Surrogate-model predictions

[estimated r2SCAN+rVV10] Pmn21 Cu2CdGeS4(110)/Pnnm InS(101): work of separation = 0.4 J m-2